Sn(100) deposited on SnO2(101) by ML-r²SCAN+rVV10 with HSE06 band edges -> barrier height Φ_Bn -0.24 eV
Na0.5Ag0.5NbO3–KTa0.25Nb0.75O3 heterointerface, pseudomorphic on Ba0.5Sr0.5TiO3(001) by an ML model of a dielectric-dependent hybrid with spin–orbit coupling (remark: this method failed a lab check) -> conduction band offset ΔE_c (positive if lower in Na0.5Ag0.5NbO3) -0.11 eV
Au(001) deposited on TiC(110) by ML-r²SCAN+rVV10 (remark: this method failed a lab check) -> work of separation W_sep 2.89 J/m²
a-Al2O3 with a SrRu overlayer, with 4.5 interfacial O atoms per nm² by ML-DFT-r2SCAN (remark: a learned potential made the glass; this method failed a lab check) -> Φ_m,eff 3.22 eV
LiCe6Al5Co9Au (space group Amm2) by ML-DFT-r2SCAN -> predicted band gap 0.00 eV
V2Te2Mo6O9 (space group P21/m), (10-1) surface by an ML model of the study of adsorption in HSE06+D4 (starting from r²SCAN+rVV10's structures) -> ΔE_ads of Cl (HSE06-D4) -1.14 eV
amorphous barium strontium hafnium tellurium oxide (Ba0.34Sr0.26Hf0.25Te0.15O1.4) by ML-DFT-r2SCAN (remark: a learned potential made the glass) -> static relative permittivity 14.1
AmDyHf2S6 (space group C2/m) by ML-DFT-r2SCAN -> formation enthalpy -2.05 eV atom⁻¹